Estimated by a model fitted to DFT

{"formula": "4H-SiC", "sg": "P63mc", "case": "As_C-Cl_C complex", "xc": "ML-estimated HSE06", "charge-conserving binding energy for As_C(+1) + Cl_C(+3) → As_C–Cl_C(+4) [eV]": -1.27}
{"formula": "θ-Al2O3", "case": "Sr-on-Al substitution adjacent to one C atom in place of a host Al atom", "xc": "ML-estimated HSE06", "binding energy of the complex formed via C_Al(+1) + Sr_Al(-1) → C_Al–Sr_Al(0) [eV]": 1.33}
{"formula": "monoclinic ZrO2", "case": "nearest-neighbour pair of an empty O lattice site and a single Cu interstitial", "xc": "ML-HSE06", "E_B (neutral) [eV]": 1.61}
{"formula": "wurtzite GaN", "case": "complex of carbon replacing a gallium atom and sodium on the gallium site", "xc": "ML-HSE06", "remark": "shallow levels aren't counted", "thermodynamic charge transition level (0/-1) from the valence band [eV]": 1.27}
{"formula": "zinc-blende GaP", "case": "1NN complex of Be on the Ga sublattice with a single Y atom replacing Ga", "xc": "surrogate HSE06", "charge-conserving binding energy for Be_Ga(-1) + Y_Ga(0) → Be_Ga–Y_Ga(-1) [eV]": 0.15}
{"formula": "alpha-quartz SiO2", "case": "substitutional S on the O site in the first coordination shell of Fe occupying one Si site", "xc": "ML-predicted HSE06", "complex binding energy with E_F at mid-gap [eV]": 0.51}
{"formula": "monoclinic HfO2", "case": "nearest-neighbor pair of a Sr_Hf substitution and aluminum in place of one hafnium atom", "xc": "ML-predicted HSE06", "binding energy (positive if they attract) (Al_Hf(-1) + Sr_Hf(0) → Al_Hf–Sr_Hf(-1)) [eV]": 1.77}
{"formula": "diamond cubic Si", "sg": "Fd-3m", "case": "Ag at a Si site paired with a Mn atom at an interstitial site", "xc": "ML-HSE06", "fixed-charge binding energy for Ag_Si(-1) + Mn_i(0) → Ag_Si–Mn_i(-1) [eV]": 1.85}
{"formula": "wurtzite ZnO", "case": "Ag on Zn's site next to La on Zn's site", "xc": "ML-estimated HSE06", "complex binding energy with E_F at the valence band's top [eV]": -0.11}
{"formula": "CuAu-I ordered InGaAs2", "case": "nearest-neighbour configuration of one Ti atom in place of a host Ga atom and Sn occupying one In site, an ordered alloy", "xc": "ML-predicted HSE06", "binding energy (positive if they attract) (Fermi level at the conduction band's bottom) [eV]": -0.27}
{"formula": "hafnon, HfSiO4", "case": "first-neighbour pair formed by the S_O substitutional defect and Sr at a site normally held by Hf", "xc": "surrogate HSE06", "binding energy (positive if they attract) (S_O(+2) + Sr_Hf(0) → S_O–Sr_Hf(+2)) [eV]": 3.5}